Machine-learning estimates for materials that may not exist.

We ran ML-r2SCAN meta-GGA on Fr₂Li₂PuO₄ (C2/m) and found that its mean electron mass is 14.5 electron masses.
When RbKPdSe₂ (Imm2) is calculated with ML-r2SCAN+rVV10, the mean electron mass is 0.73 electron masses.
We ran ML-r2SCAN+rVV10 on AgGa5Se4S4 (I41/a) and found that its mean electron mass is 0.245 electron masses.
We ran ML-HSE06 with spin-orbit coupling where it matters, over all directions on Tb(HCO₂)₃ (R3m) and found that its mean electron mass is 1.16 electron masses.
We ran ML-r2SCAN+rVV10 on Li₂Se₂O₇ (Pnma) and found that its mean electron mass is 0.73 electron masses.
We ran ML-r2SCAN+rVV10 on Tl₂Nd₂Ti₃O₁₀ (I4/mmm) and found that its mean electron mass is 0.68 electron masses.
We ran ML-r2SCAN meta-GGA on Pa₂TiO₇ (R-3m) and found that its mean electron mass is 4.8 electron masses.
When AgTeO₃ (P-1) is calculated with ML-r2SCAN+rVV10, the mean electron mass is 1.39 electron masses.